- largely disordered CaMo/amorphous hafnium oxide gate stack, with 2 interfacial O atoms per nm²: ML-r²SCAN (remark: a learned potential made the glass; this method failed a lab check) effective gate work function φ_m,eff 3.37 eV
- crystalline Pd3Zn/amorphous hafnium oxide gate stack, with 7 interfacial O atoms per nm²: ML-r²SCAN (remark: a learned potential made the glass; this method failed a lab check) effective gate work function φ_m,eff 6.08 eV
- N3Ru/amorphous hafnium oxide gate stack: ML-r²SCAN (remark: a learned potential made the glass; this method failed a lab check) effective gate work function φ_m,eff 4.23 eV
- crystalline Ag3Ti/amorphous silica gate stack: ML-r²SCAN (remark: a learned potential made the glass; this method failed a lab check) effective gate work function φ_m,eff 4.01 eV
- largely disordered Ba3Ir/amorphous alumina gate stack: ML-r²SCAN (remark: a learned potential made the glass; this method failed a lab check) effective gate work function φ_m,eff 3.13 eV
- TcMg on amorphous Al2O3: ML-r²SCAN (remark: a learned potential made the glass; this method failed a lab check) effective gate work function φ_m,eff 3.37 eV
- crystalline Mo3ZrN4/amorphous alumina gate stack: ML-r²SCAN (remark: a learned potential made the glass; this method failed a lab check) effective gate work function φ_m,eff 3.43 eV
- Mo3Ru/amorphous silica gate stack: ML-r²SCAN (remark: a learned potential made the glass; this method failed a lab check) effective gate work function φ_m,eff 4.10 eV
- Co3Pt on amorphous HfSiO4 with 4.5 O/nm² between them: ML-r²SCAN (remark: a learned potential made the glass; this method failed a lab check) effective gate work function φ_m,eff 5.49 eV
- crystalline VInC2/amorphous hafnium oxide gate stack: ML-r²SCAN (remark: a learned potential made the glass; this method failed a lab check) effective gate work function φ_m,eff 3.95 eV
- crystalline AlRu/amorphous hafnium silicate gate stack, with 7 interfacial O atoms per nm²: ML-r²SCAN (remark: a learned potential made the glass; this method failed a lab check) effective gate work function φ_m,eff 4.61 eV
- lutetium/amorphous alumina gate stack, with 7 interfacial O atoms per nm²: ML-r²SCAN (remark: a learned potential made the glass; this method failed a lab check) effective gate work function φ_m,eff 3.18 eV
- largely disordered BeTa on amorphous HfO2 with 4.5 O/nm² between them: ML-r²SCAN (remark: a learned potential made the glass; this method failed a lab check) effective gate work function φ_m,eff 3.76 eV
- Zr3Ba/amorphous alumina gate stack, with 2 interfacial O atoms per nm²: ML-r²SCAN (remark: a learned potential made the glass; this method failed a lab check) effective gate work function φ_m,eff 3.18 eV
- WSi3/amorphous alumina gate stack: ML-r²SCAN (remark: a learned potential made the glass; this method failed a lab check) effective gate work function φ_m,eff 4.19 eV
- Re3Y/amorphous zirconia gate stack: ML-r²SCAN (remark: a learned potential made the glass; this method failed a lab check) effective gate work function φ_m,eff 3.61 eV
- largely disordered Ta3Be/amorphous alumina gate stack, with 4.5 interfacial O atoms per nm²: ML-r²SCAN (remark: a learned potential made the glass; this method failed a lab check) effective gate work function φ_m,eff 3.93 eV
- crystalline Ta3NbN4/amorphous alumina gate stack: ML-r²SCAN (remark: a learned potential made the glass; this method failed a lab check) effective gate work function φ_m,eff 4.99 eV
- BaMo on amorphous SiO2: ML-r²SCAN (remark: a learned potential made the glass; this method failed a lab check) effective gate work function φ_m,eff 2.84 eV
- Nb3Lu on amorphous ZrO2: ML-r²SCAN (remark: a learned potential made the glass; this method failed a lab check) effective gate work function φ_m,eff 3.66 eV
- Zr3Ti/amorphous zirconia gate stack, with 2 interfacial O atoms per nm²: ML-r²SCAN (remark: a learned potential made the glass; this method failed a lab check) effective gate work function φ_m,eff 3.62 eV
- largely disordered Y3Ti/amorphous silica gate stack: ML-r²SCAN (remark: a learned potential made the glass; this method failed a lab check) effective gate work function φ_m,eff 3.15 eV
- CoW/amorphous zirconia gate stack: ML-r²SCAN (remark: a learned potential made the glass; this method failed a lab check) effective gate work function φ_m,eff 4.23 eV
- crystalline Cr3Hf/amorphous alumina gate stack, with 4.5 interfacial O atoms per nm²: ML-r²SCAN (remark: a learned potential made the glass; this method failed a lab check) effective gate work function φ_m,eff 3.75 eV